Estimated by a model fitted to DFT

According to ML-estimated r2SCAN+rVV10, Fd-3m LaPt2(110) on Pnma NiGe(101) has a work per unit area to separate the interface into two free surfaces of 2.99 J/m².